Estimates, from a fitted model

Columns: ML-estimated forbidden gap [eV]; ML-estimated enthalpy of formation [eV/atom]; ML-estimated volume modulus [GPa]; ML-estimated Debye temperature [K]
Pb3Sb4S9 = 1.45, -0.38, 31, 190
YMgIO5 = 4.07, -2.35, 79, 380
N0.17Cl0.83O2 = 3.59, -0.04, 15, 210
KNb2PS10 = 1.84, -0.81, 20, 220
Gd2BaO4 = 4.92, -3.56, 110, 350
CaPt3O4 = 0.36, -1.25, 220, 340
HgSc2Te4 [I-4, No. 82] = 0.63, -0.98, 31, 150
Bi0.9La0.1BO3 = 3.23, -2.08, 72, 310